Surrogate-model predictions for possibly hypothetical materials (not simulated directly)

ML-r2SCAN shifted to the HSE06 gap predicts that CsY7MgSb8Pt7 (C2) has a n at 589 nm of 4.6.